Surrogate-model predictions

Crystal  Functional  Ideal work of separation (W$_{sep}$) [J/m2]
NiSi (011) deposited on NbAs (101)  ML-estimated r2SCAN+rVV10  2.53